Estimated by a model fitted to DFT

| formula | space group | system | functional | result |
|---|---|---|---|---|
| wurtzite gallium(III) nitride | - | Sc<sub>Ga</sub>-Cr<sub>i</sub> complex | ML-predicted hybrid DFT (HSE06) | pair binding energy (E<sub>F</sub> at the VBM, > 0 is attractive) 0.27 eV |
| α-Al2O3 | R-3c | Be on Al's site next to Hf on Al's site | surrogate hybrid DFT (HSE06) | pair binding energy (neutral pair from neutral constituents, > 0 is attractive) 6.43 eV |